A fitted model's guesses (not simulated directly):

compound	symmetry	functional	remark	result
Ca3PtGa3Si2	P-62m	ML-DFT (r2SCAN)	-	absorptive part of the interband relative permittivity at 1.25 eV 22.1
Nb3V6P4N8	Cmmm	ML-r2SCAN+rVV10	-	absolute DOS spin polarization at E_F 0.6 %
BaPtAl6	P4/mmm	ML-DFT (r2SCAN)	-	Poisson coefficient 0.239
Ir2Zn3Al	C2/c	ML-DFT (r2SCAN)	-	avg. Im ε_inter for λ from 800 to 2500 nm 28.9
ScV2Sn	P4/mmm	ML-DFT (r2SCAN)	-	stiffness matrix element C12 61 GPa
amorphous Ge43Sn31Se26	-	ML-r2SCAN+rVV10	a learned potential made the glass	mean bond length 2.627 Å
GaTaO4	I41md	ML-r2SCAN + spin-orbit coupling	-	linear spin-splitting coefficient of the conduction band 0.1682 eV Å
Gd4Mg2NbGe2Se4O10	R-3m	ML-r2SCAN shifted to the HSE06 gap	-	absorption coefficient at 589 nm from direct transitions 0.3 per μm
In10H12S3	C2/m	ML-r2SCAN+rVV10	-	predicted minimum vertical gap between the valence and conduction bands 1.61 eV
ScMgFe	Pm	ML-DFT (r2SCAN)	-	cohesive energy E_c 3.46 eV/atom
BaSnI4	C2/m	ML-r2SCAN+rVV10	-	energy offset between the first and second valence bands 0.701 eV
Y12Zr2Sc8Mn3Ag5Se40	P-6	ML-DFT (r2SCAN)	-	incompressibility K 62 GPa
ScTi14AgBi4	C2/m	ML-DFT (r2SCAN)	-	density of states at the Fermi energy including spin-orbit interaction 0.71 per eV per atom
Sr2Sc3In	Pc	ML-DFT (r2SCAN)	-	maximum plasma frequency 1.45 eV
Ti2Be3	P63/mmc	ML-DFT (r2SCAN)	-	lattice vibrational free energy at 50 K 71.9 meV atom⁻¹
Ca2Al2Se5	P-3m1	ML-r2SCAN and r2SCAN+rVV10	-	electronic zero-frequency reflectivity R(0) 0.153